Rb2Pb2Ge3 (C2/c) by ML-r2SCAN+rVV10 -> ΔH$_f$ -0.2 eV per atom
Na$_2$PdO$_2$ (Immm) by ML-r2SCAN meta-GGA -> isotropic average of the lattice thermal conductivity tensor at 300 K without isotopic disorder (phonon Boltzmann equation, r2SCAN meta-GGA) 17 W m⁻¹ K⁻¹